triclinic Hg<sub>3</sub>Mg<sub>2</sub>CaP<sub>6</sub>O<sub>21</sub> (P-1, no. 2) / ML-DFT-HSE06 / predicted energy band gap: 4.1 eV
monoclinic Bi<sub>4</sub>Te<sub>3</sub>Se<sub>3</sub> (Cm, no. 8) / ML-DFT-HSE06 / predicted energy band gap: 0.7 eV
triclinic Na<sub>2</sub>InGaSn<sub>4</sub> intermetallic (P1, no. 1) / ML-DFT-HSE06 / predicted energy band gap: 0.6 eV
hexagonal cesium bismuth fluoride Cs<sub>3</sub>BiF<sub>8</sub> (P6<sub>3</sub>mc, no. 186) / ML-DFT-HSE06 / predicted energy band gap: 3.0 eV
monoclinic Bi<sub>2</sub>CdMgCa<sub>3</sub>O<sub>8</sub> (C2, no. 5) / ML-DFT-HSE06 / predicted energy band gap: 2.5 eV
monoclinic scandium indium sulfide ScInS<sub>2</sub> (C2/c, no. 15) / ML-DFT-HSE06 / predicted energy band gap: 0.8 eV
orthorhombic SnGa<sub>3</sub>Li<sub>7</sub>Ba<sub>2</sub>Sb<sub>2</sub>P<sub>4</sub> (Imm2, no. 44) / ML-HSEsol / predicted energy band gap: 0.7 eV
triclinic Ga<sub>2</sub>ZnTeS<sub>3</sub> (P1, no. 1) / ML-DD-RSH-CAM with spin-orbit coupling / predicted energy band gap: 3.1 eV
tetragonal Nb<sub>2</sub>Bi<sub>2</sub>O<sub>5</sub>S<sub>2</sub> (I4/mmm, no. 139) / ML-DFT-HSE06 / predicted energy band gap: 0.0 eV
rhombohedral thallium sodium tin chloride TlNa<sub>2</sub>SnCl<sub>8</sub> (R32, no. 155) / ML-DFT-HSE06 / predicted energy band gap: 1.1 eV
tetragonal Mo<sub>2</sub>Bi<sub>3</sub>Cr<sub>3</sub>Mn<sub>3</sub>O<sub>15</sub> (P4<sub>1</sub>22, no. 91) / ML-DFT-HSE06 / predicted energy band gap: 2.0 eV
La12GaP3S24 (Cmc21) / ML-DD-r²SCANH with spin-orbit coupling / predicted energy band gap: 2.7 eV
cubic lithium tantalum telluride Li<sub>3</sub>TaTe<sub>4</sub> (P-43m, no. 215) / ML-GW (G₀W₀@r²SCAN) / predicted energy band gap: 3.4 eV
rhombohedral Mn<sub>3</sub>Ga<sub>4</sub> intermetallic (R-3m, no. 166) / ML-DFT-HSE06 / predicted energy band gap: 0.0 eV
rhombohedral gold bismuth sulfide Au<sub>4</sub>Bi<sub>7</sub>S<sub>16</sub> (R3m, no. 160) / ML-DFT-HSE06 / predicted energy band gap: 0.0 eV
tetragonal titanium vanadium manganese nitride TiVMnN (I4mm, no. 107) / ML-HSE06+D3 / predicted energy band gap: 0.0 eV
tetragonal beryllium zinc oxide Be<sub>4</sub>ZnO<sub>5</sub> (I4/mmm, no. 139) / ML-DFT-HSE06 / predicted energy band gap: 5.2 eV
hexagonal CuGd<sub>3</sub>SiS<sub>7</sub> (P6<sub>3</sub>, no. 173) / ML-DFT-HSE06 / predicted energy band gap: 2.7 eV
orthorhombic Gd<sub>2</sub>Ba<sub>6</sub>Te<sub>3</sub>O<sub>18</sub> (Immm, no. 71) / ML-DFT-HSE06 / predicted energy band gap: 4.7 eV
AlRhO3 (Pna21) / ML-DFT-HSE06 / predicted energy band gap: 3.3 eV
Dion–Jacobson perovskite Nb<sub>3</sub>Sr<sub>2</sub>RbO<sub>10</sub> / ML-DFT-HSE06 / predicted energy band gap: 2.9 eV
monoclinic platinum gallium selenide PtGaSe (P2<sub>1</sub>/c, no. 14) / ML-DFT-HSE06 / predicted energy band gap: 0.7 eV
Tl2SiSnS10 (P-1) / ML-DFT-HSE06 / predicted energy band gap: 2.3 eV
trigonal Pt<sub>9</sub>Co<sub>2</sub>MnSc<sub>2</sub>Ba<sub>6</sub> (P3m1, no. 156) / ML-DFT-HSE06 / predicted energy band gap: 0.0 eV
monoclinic Cu<sub>6</sub>Al<sub>3</sub>YLa<sub>6</sub>Ge<sub>3</sub>B<sub>3</sub> (Pm, no. 6) / ML-DFT-HSE06 / predicted energy band gap: 0.0 eV
cubic nickel platinum phosphide NiPtP (F-43m, no. 216) / ML-DFT-HSE06 / predicted energy band gap: 0.0 eV
MoNb3S6 (P6322) / ML-DFT-HSE06 / predicted energy band gap: 0.0 eV
Eu4HfSc2Te9 (C2/m) / ML-DFT-HSE06 / predicted energy band gap: 0.5 eV
SrCaGd2Y2Po8 (P2/c) / ML-DFT-HSE06 / predicted energy band gap: 1.3 eV
orthorhombic Al<sub>3</sub>AgAs<sub>2</sub>S<sub>2</sub> (Pmc2<sub>1</sub>, no. 26) / ML-DFT-HSE06 / predicted energy band gap: 2.4 eV
hexagonal beryllium tungsten oxide Be<sub>2</sub>W<sub>3</sub>O<sub>8</sub> (P6<sub>3</sub>mc, no. 186) / ML-DD-RSH-CAM with spin-orbit coupling / predicted energy band gap: 3.2 eV
monoclinic cesium lithium thallium chloride CsLi<sub>2</sub>TlCl<sub>6</sub> (Cm, no. 8) / ML-DFT-HSE06 / predicted energy band gap: 3.4 eV